{"compound": "amorphous silicon boron germanium oxide (B/(Si+B+Ge) = 0.22, Ge/(Si+B+Ge) = 0.22)", "method": "ML-r²SCAN+rVV10", "remark": "a learned potential made the glass", "Young's modulus (Y) [GPa]": 49.8}
{"compound": "Mg4Cd2SeS5", "space_group": "P3m1", "method": "ML-DFT-r2SCAN", "hole mass [m₀]": 1.31}
{"compound": "Fe₄Mo₃", "space_group": "C2/m", "method": "ML-DFT-r2SCAN", "unscreened plasma frequency [eV]": 3.57}
{"compound": "Y₂CoFeO₆", "space_group": "R3̄", "system": "single Y ↔ Co site swap, charge: 0", "method": "ML-r²SCAN+U", "swap energy ΔE_swap for two nearby atoms [eV]": 2.56}
{"compound": "ordered W₀.₂₅Mo₀.₇₅Te₁.₅Se₀.₅", "space_group": "P1̄", "method": "ML-DD-r²SCANH with spin-orbit coupling", "predicted energy gap [eV]": 0.74}
{"compound": "YIn₂SbO₇", "space_group": "Imma", "method": "ML-DFT-r2SCAN", "high-frequency dielectric constant ε_∞ (r2SCAN)": 4.16}
{"compound": "ZnV3O6", "space_group": "P1", "method": "ML-r²SCAN+U", "hole mass [m₀]": 4.6}
{"compound": "Sc₃AsSe₆(001) slab", "space_group": "P1̄", "method": "ML-r²SCAN+rVV10", "VBM depth below vacuum [eV]": 5.82}
{"compound": "Ti7H11NO7", "space_group": "P21", "method": "ML-DFT-HSE06", "predicted energy gap [eV]": 1.25}
{"compound": "Rb2ZnS2", "space_group": "Ibam", "method": "ML-r²SCAN+rVV10 and HSE06", "low-frequency dielectric constant": 7.6}
{"compound": "MoMn2AlB4", "space_group": "Pmmm", "system": "(001) surface", "method": "ML-DFT-r2SCAN", "work function φ [eV]": 3.98}
{"compound": "Na₂SrLaF₇", "space_group": "I4̄2d", "method": "ML-DFT-r2SCAN", "predicted energy gap [eV]": 7.30}